## HgPt<sub>2</sub>S<sub>3</sub> (space group #92)
ML-r²SCAN results
largest longitudinal piezoelectric stress constant: 0.00 C/m²

## Tl<sub>3</sub>BiF<sub>12</sub> (space group #3), (10-1)-oriented surface
ML-r²SCAN results
estimated electronic band gap of the surface: 2.24 eV

## TlBTe3 (space group Cc)
ML-DD-r2SCANH with spin-orbit coupling results
DD-r2SCANH minimum direct gap minus fundamental gap: 0.243 eV

## CuGa<sub>2</sub>Se<sub>4</sub> (space group #111)
ML-r²SCAN results
450 nm reflectance: 20.7 %

## Zr<sub>13</sub>Zn<sub>2</sub>Re<sub>2</sub>Sn<sub>4</sub>W<sub>12</sub> (space group #189)
ML-r²SCAN results
imaginary part of the relative permittivity at 633 nm: 24.1

## In<sub>7</sub>Ge<sub>3</sub>N<sub>2</sub> (space group #139)
ML-r²SCAN results
DOS at E<sub>F</sub> with SOC: 0.275 per eV per atom

## C<sub>13</sub>H<sub>20</sub>O<sub>7</sub> (space group #4)
ML-r²SCAN results
birefringence: 0.055

## CaGeCS<sub>5</sub> (space group #15), (110)-oriented surface
ML-r²SCAN results
estimated electronic band gap of the surface: 1.42 eV